Surrogate-model predictions

We ran ML-estimated HSE06 on the Li_Ga-V_Ga pair in wurtzite GaN [P63mc] and found that its binding energy (positive if they attract) (between neutral defects) is 1.85 eV.
When the Ge_C-Ni_i pair in diamond is calculated with ML-estimated HSE06 (remark: shallow levels aren't counted), the transition level above valence band (0/-1) is 4.25 eV.
We ran ML-HSE06 on N occupying one P site with the La-on-In substitution as its nearest neighbour in zinc-blende InP [F-43m] and found that its equilibrium binding energy at mid-gap is 0.47 eV.
We ran surrogate HSE06 on one P atom in place of a host Hf atom with F substituting for O as its nearest neighbour in monoclinic HfO2 [P21/c] (remark: shallow levels aren't counted) and found that its -2/-4 level relative to the VBM is 5.36 eV.
When a complex of nitrogen on the oxygen site and a carbon interstitial in θ-Al2O3 [C2/m] is calculated with surrogate HSE06, the binding energy associated with N_O(-1) + C_i(+1) → N_O–C_i(0) is 1.98 eV.
We ran estimated r2SCAN on Mg_Zr with a neighbouring V_Zr in the -6 charge state in ZrO2 [P42/nmc] (tetragonal) and found that its migration barrier is 2.63 eV.
When Bi hopping via vacancies in SiC [F-43m] (3C, on C's site, paired with a vacancy of C, charge -2) is calculated with ML-predicted HSE06, the migration barrier is 4.82 eV.
We ran ML-estimated HSE06 on Sc on Al's site next to Sn on Al's site in wurtzite AlN [P63mc] and found that its complex binding energy, Sc_Al(0) + Sn_Al(-1) → Sc_Al–Sn_Al(-1) is 0.31 eV.
We ran surrogate HSE06 on a nearest-neighbor pair of a carbon interstitial and nitrogen on the germanium site in germanium and found that its energy lowering upon pairing, N_Ge(+1) + C_i(0) → N_Ge–C_i(+1) is 2.54 eV.
When Lu on Si's site next to Sr on Si's site in α-quartz SiO2 is calculated with ML-predicted HSE06, the defect-pair binding energy for Lu_Si(-1) + Sr_Si(-1) → Lu_Si–Sr_Si(-2) is 0.25 eV.
When a complex of Fe on the B site and a H interstitial in bulk hexagonal BN is calculated with ML-estimated HSE06 (remark: shallow levels aren't counted), the transition level above valence band (0/-1) is 4.41 eV.
We ran estimated HSE06 on Fe at a site normally held by Mg with the Cl_i defect as its nearest neighbour in MgO [Fm-3m] (remark: shallow levels aren't counted) and found that its transition level above valence band (+1/0) is 3.31 eV.
When the Na_Ga-Zn_Ga pair in beta-Ga2O3 [C2/m] is calculated with ML-estimated HSE06, the neutral-state association energy is 0.75 eV.
We ran ML-estimated HSE06 on Ga on the Ge sublattice and a single Cu atom replacing Ge side by side in rutile GeO2 and found that its association energy for Cu_Ge(0) + Ga_Ge(-1) → Cu_Ge–Ga_Ge(-1) is 0.24 eV.
When a nearest-neighbor pair of Sn substituting for Ge and In in place of one Ge atom in SiGe, ordered as zinc blende (the real alloy is random) is calculated with ML-estimated HSE06, the binding energy for E_F pinned at the conduction band's bottom is -0.02 eV.
When the Cu_Si-V_N pair in orthorhombic Si2N2O is calculated with ML-HSE06 (remark: shallow levels aren't counted), the location of ε(-2/-3) above the valence band edge is 5.97 eV.
We ran ML-predicted HSE06 on the Ba_Cd-Be_Cd pair in zinc-blende CdTe [F-43m] and found that its complex binding energy for total charge 0 is 0.29 eV.
We ran ML-HSE06 on the Zr interstitial in the +2 charge state in zinc-blende AlAs and found that its migration energy is 1.87 eV.
We ran ML-predicted r2SCAN on Ni_i(+1) in Si (diamond-cubic) and found that its migration energy is 0.23 eV.
When a nearest-neighbor pair of a zirconium atom occupying a silicon site and boron on the silicon site in beta-Si3N4 is calculated with estimated HSE06, the binding energy (positive if they attract) (B_Si(-1) + Zr_Si(-2) → B_Si–Zr_Si(-3)) is -0.56 eV.
When a complex of beryllium substituting for silicon and a nickel interstitial in hafnon, HfSiO4 is calculated with ML-estimated HSE06, the complex binding energy for total charge +2 is 2.51 eV.
We ran ML-estimated r2SCAN on interstitial P in charge state +1 in La2O3 [P-3m1] (hexagonal) and found that its hopping barrier for long-range diffusion is 1.18 eV.
We ran estimated HSE06 on W at a site normally held by Ti and a single N atom replacing O side by side in anatase (TiO2) (remark: shallow levels aren't counted) and found that its transition level above valence band (+7/+1) is 1.86 eV.
We ran ML-HSE06 on Y on Zr's site next to interstitial Hf in Hf0.5Zr0.5O2 in hafnia's polar orthorhombic form, with Hf and Zr in alternate (001) planes and found that its binding energy (positive if they attract) (Y_Zr(-1) + Hf_i(+4) → Y_Zr–Hf_i(+3)) is 0.97 eV.